{"compound": "Mn8RuPt7", "space_group": "I4/mmm", "method": "ML-r2SCAN", "bulk modulus [GPa]": 178}
{"compound": "Sr3TaSi9B4W18", "space_group": "Imm2", "method": "ML-r2SCAN", "bulk modulus [GPa]": 184}
{"compound": "Hf4TaC5", "space_group": "R-3m", "method": "ML-r2SCAN", "bulk modulus [GPa]": 267}
{"compound": "Ti2RuIr2Ge2", "space_group": "R3m", "method": "ML-r2SCAN", "bulk modulus [GPa]": 220}
{"compound": "AgBiMgTe3", "space_group": "P21/m", "method": "ML-r²SCAN+rVV10", "bulk modulus [GPa]": 36.6}
{"compound": "Ta6Ti20HfC26", "space_group": "R-3m", "method": "ML-r2SCAN", "bulk modulus [GPa]": 278}
{"compound": "Ta3Nb2B4AsC", "space_group": "P63mc", "method": "ML-PBEsol", "bulk modulus [GPa]": 274}
{"compound": "LaNiAg2PdW", "space_group": "R-3m", "method": "ML-r2SCAN", "bulk modulus [GPa]": 121}
{"compound": "ScCo4Pt", "space_group": "F-43m", "method": "ML-r2SCAN", "bulk modulus [GPa]": 180}
{"compound": "TmPuN2", "space_group": "P63/mmc", "method": "ML-r2SCAN", "bulk modulus [GPa]": 163}
{"compound": "Ca2Pt3AuIn2", "space_group": "P3m1", "method": "ML-r2SCAN", "bulk modulus [GPa]": 91}
{"compound": "Ba3Nb2Tl2Si3O15", "space_group": "P-1", "method": "ML-r²SCAN+rVV10", "bulk modulus [GPa]": 56}
{"compound": "Mg2ZnIr5Ge2", "space_group": "P4/mbm", "method": "ML-r2SCAN", "bulk modulus [GPa]": 193}
{"compound": "Ca3HfTi2O9", "space_group": "P2/c", "method": "ML-r2SCAN", "bulk modulus [GPa]": 177}
{"compound": "Mn2Pt8P", "space_group": "P4/mmm", "method": "ML-r2SCAN", "bulk modulus [GPa]": 224}
{"compound": "CsAl6Ga9Cu2O9", "space_group": "P1", "method": "ML-r²SCAN+rVV10", "bulk modulus [GPa]": 58}